Surrogate-model predictions

compound; symmetry; case; functional; remark; result
4H-SiC; -; Sc_Si-Sn_C associate; estimated HSE06; -; E_bind for neutral pair from neutral constituents (positive if bound) 1.09 eV
monoclinic HfO₂; P2₁/c; oxygen interstitial next to a vanadium interstitial defect; ML-predicted HSE06; -; E_bind for neutral pair from neutral constituents (positive if bound) 3.85 eV
InGaZnO4; P2/m; Al on In's site next to P on Ga's site, an ordered alloy; ML-estimated HSE06; -; E_bind for Al_In× + P_Ga•• -> (Al_In-P_Ga)•• (positive if bound) 0.1 eV
h-BN; P63/mmc; F on N's site next to N on B's site; surrogate HSE06; shallow levels aren't counted; (+/0) defect level below the bottom of the conduction band 2.48 eV
GeO₂; P3₁21; interstitial boron diffusion, α-quartz, charge state +3; ML-predicted r²SCAN; -; migration barrier 0.8 eV
zinc-blende ZnS; -; B on Zn's site next to Sn on Zn's site; estimated HSE06; -; E_bind for B_Zn• + Sn_Zn× -> (B_Zn-Sn_Zn)• (positive if bound) 0.56 eV
wurtzite GaN; P63mc; K on Ga's site next to Li on Ga's site; estimated HSE06; shallow levels aren't counted; (0/−) defect level above the top of the valence band 1.33 eV
w-AlN; -; Ag_Al-Li_Al associate; estimated HSE06; shallow levels aren't counted; (0/−) defect level above the top of the valence band 1.33 eV
theta-Al₂O₃; -; In_Al-Feᵢ associate; ML-predicted HSE06; -; E_bind for In_Al× + Feᵢ••• -> (In_Al-Feᵢ)••• (positive if bound) 0.02 eV
cubic diamond (C); -; Si_C-Coᵢ associate; ML-predicted HSE06; -; E_bind for Si_C× + Coᵢ• -> (Si_C-Coᵢ)• (positive if bound) -0.04 eV
monoclinic ZrO₂; P2₁/c; Fe_Zr-I_O associate; estimated HSE06; -; E_bind for Fermi level at the host's own trapped hole's level (positive if bound) 0.46 eV
LaAlO₃; R-3c; interstitial nitrogen diffusion, rhombohedral, charge state +3; ML-estimated r²SCAN; -; migration barrier 0.92 eV
MgO; Fm-3m; interstitial silver diffusion, rock-salt, charge state 0; ML-estimated HSE06; -; migration barrier 0.34 eV
diamond cubic Si; -; Te_Si-Cuᵢ associate; ML-estimated HSE06; shallow levels aren't counted; (+/0) defect level above the top of the valence band 1.01 eV
β-Ga₂O₃; C2/m; Fe_Ga-Ta_Ga associate; estimated HSE06; -; E_bind for Fe_Ga× + Ta_Ga• -> (Fe_Ga-Ta_Ga)• (positive if bound) 0.56 eV
α-quartz SiO2; P3221; Ga on Si's site next to P on O's site; surrogate HSE06; shallow levels aren't counted; (+/0) defect level above the top of the valence band 2.69 eV